Source of all values: a machine-learned model estimating the named method's output, not calculations or measurements. Some random noise has been added.

If ML-predicted HSE06 is used for a complex of copper in an interstitial position and tantalum in an interstitial position in diamond-cubic Ge (Fd-3m, #227), the resulting binding energy of the complex (energy released on pairing) for neutral pair from neutral constituents is 0.7 eV.
The ML-predicted HSE06 result for the full dissociation energy (cost of separating the cluster into a vacancy and individual dopants, all neutral) of a vacancy whose nearest neighbours include one P and one S in diamond cubic Si is 4.7 eV.
In the ML-predicted r²SCAN description of an interstitial hafnium atom at the buried interface of Ru (hcp)-covered SiGe(001) (remark: an idealized interface), the segregation energy (final minus initial energy as the dopant leaves the semiconductor interior for the best interface site) is about -3.83 eV.
With exchange and correlation described by ML-predicted r²SCAN, the segregation energy (negative when the best interface site is more stable than a site inside the semiconductor) for hafnium at an interstitial site at the interface between Mg and Si(111) (remark: an idealized interface) is -1.2 eV.
Question: For a complex of a tungsten vacancy defect and an interstitial chromium atom (Vac_W–Cr_i) in 2H-Se2W, what is the E_bind (neutral pair from neutral constituents, energy cost of separating the pair) in ML-predicted HSE06? Answer: about 4.78 eV.
According to ML-predicted HSE06, the binding energy (positive if they attract) (between neutral defects) for Scᵢ–Agᵢ in cubic scandium(III) oxide (Ia3̄) equals about -0.6 eV.
Going by ML-predicted HSE06, the binding energy of the complex for neutral defects (> 0 is attractive) for the Ag-Bi pair (AgGe–BiGe) in zinc-blende Si0.5Ge0.5 (F-43m, No. 216, an ordered alloy) should be 1.3 eV.
This section concerns the molybdenum interstitial at the boundary between Si(111) and a film of IrO2 (rutile type) (remark: an idealized interface), whose dopant segregation energy in ML-predicted r²SCAN is about -2.6 eV.
Using ML-predicted HSE06, we find that the overall binding energy for a single PS3V defect in diamond-cubic Ge (Fd-3m, #227) (remark: all defects neutral) is 8.1 eV.
If ML-predicted HSE06 is used for the H$_{\mathrm{Ge}}$-O$_{\mathrm{Ge}}$ complex in diamond-cubic Ge (Fd$\bar{3}$m, no. 227), the resulting complex binding energy for neutral defects (isolated defects minus complex) is 1.82 eV.
The ML-predicted HSE06 number for the pair binding energy (energy of the isolated neutral defects minus that of the neutral pair) of a pair of adjacent defects in monolayer WSe2 comprising chromium on the W sublattice and a single silver adatom is 1.7 eV.
Density functional theory with ML-predicted HSE06 puts the complex binding energy (positive if bound) for neutral defects for the magnesium-boron pair (Mg_Si–Bᵢ) in diamond cubic silicon at about 3.7 eV.
With the ML-predicted HSE06 functional, the pairing energy (positive if bound) for neutral defects for a vanadium atom occupying a Ge lattice site neighboring a P atom occupying a Ge lattice site in zinc-blende GeSi (long-range-ordered alloy) works out to 0.6 eV.
We consider a Cd–N defect pair (CdSi–NGe) in zinc-blende Si0.5Ge0.5 (F-43m, #216, long-range-ordered alloy), for which the ML-predicted HSE06 binding energy (positive if bound) for neutral pair from neutral constituents is 2.4 eV.
For the interface between Pt3Sn(111) and thortveitite-type Y2Si2O7(110) containing 4.4 atoms of oxygen per square nanometre (remark: this method failed a lab check: a work of adhesion's change between two substrates), the ML-predicted r2SCAN+rVV10 interfacial work of separation (both surfaces relaxed, impurity retained by the one that binds it more strongly) is 1.4 J/m2.
Density functional theory with ML-predicted HSE06 puts the binding energy (positive if they attract) (between neutral defects) for a complex of the Hf interstitial and substitutional Cu on the Si site in zircon (ZrSiO4) at 9.8 eV.
Applied to the 1NN complex of platinum at a site normally held by W with silicon at a site normally held by W in monolayer WSe2 (remark: all defects neutral), ML-predicted HSE06 gives the defect-pair binding energy as about 1.4 eV.
